ML-r2SCAN+rVV10 predicts that Cs2TlAgSb3P9 in P-1, no. 2 has a predicted least direct gap with spin-orbit coupling of 1.27 eV.